Surrogate-model predictions

surrogate HSE06 predicts that the complex formed by gallium substituting for silicon and vanadium substituting for silicon in 4H-silicon carbide (remark: shallow levels aren't counted) has a (-/2-) level relative to the valence band maximum of 2.56 eV.
estimated HSE06 predicts that a single Sb atom replacing Mo and the Y_Mo substitutional defect on neighbouring sites in molybdenite (MoS2) (P63/mmc) (remark: shallow levels aren't counted) has a thermodynamic -2/-3 level above the valence band of 1 eV.
ML-HSE06 predicts that a complex of aluminum in place of one hafnium atom and boron substituting for hafnium in monoclinic HfO2 (remark: shallow levels aren't counted) has a ε(0/-2) above the valence band maximum of 1.51 eV.
ML-predicted HSE06 predicts that Sc at a site normally held by W and substitutional Sn on the W site on neighbouring sites in 2H-WSe2 (remark: shallow levels aren't counted) has a transition level above valence band (-1/-2) of 0.83 eV.
ML-HSE06 gives Mo on In's site next to Ti on In's site in bixbyite In2O3 (Ia-3) (remark: shallow levels aren't counted) a +3/+2 level, VBM-referenced of 2.07 eV.
ML-HSE06 predicts that the Ca-on-B substitution next to the Sn_B substitutional defect in c-BN (remark: shallow levels aren't counted) has an energy of the 0/-2 transition above the valence band top of 5.56 eV.
surrogate HSE06 gives Ti occupying one Si site in the first coordination shell of the F_N substitutional defect in orthorhombic Si2N2O (remark: shallow levels aren't counted) an energy of the +2/+1 transition above the valence band top of 2.35 eV.
ML-predicted HSE06 predicts that Mo on Zr's site next to interstitial Mn in monoclinic ZrO2 (P21/c) (remark: shallow levels aren't counted) has a ε(-2/-3) referenced to the valence band edge of 5.12 eV.
ML-predicted HSE06 gives O on the N sublattice and a single C interstitial on neighbouring sites in wurtzite GaN (P63mc) (remark: shallow levels aren't counted) an energy of the +1/0 transition above the valence band top of 2.09 eV.
ML-estimated HSE06 gives the C_Ga-Re_Ga complex in zinc-blende GaAs (F-43m) (remark: shallow levels aren't counted) a (0/-1) level measured from the valence band maximum of 1.24 eV.
ML-HSE06 predicts that Li on Ga's site next to a vacancy of Ga in monoclinic Ga2O3 (remark: shallow levels aren't counted) has a transition level above valence band (-1/-2) of 2.06 eV.
ML-estimated HSE06 gives Ga occupying one Al site as a nearest neighbour of B occupying one Al site in corundum (Al2O3) (remark: shallow levels aren't counted) a 0/-2 ionization level above the VBM of 7.02 eV.
ML-estimated HSE06 gives the 1NN complex of the F-on-O substitution with Se at a site normally held by O in anatase TiO2 (I41/amd) (remark: shallow levels aren't counted) a position of the +3/+1 level above the VBM of 1.8 eV.
ML-estimated HSE06 gives Zn on Si's site next to interstitial Fe in silicon (remark: shallow levels aren't counted) a (0/-1) level measured from the valence band maximum of 0.63 eV.
surrogate HSE06 predicts that the Ti_Mg substitutional defect next to the Al_Mg substitutional defect in rock-salt MgO (remark: shallow levels aren't counted) has a transition level above valence band (+2/+1) of 4.51 eV.
estimated HSE06 predicts that the P_O-P_Si complex in quartz (SiO2) (P3221) (remark: shallow levels aren't counted) has a ε(+1/0) − E_V of 2.52 eV.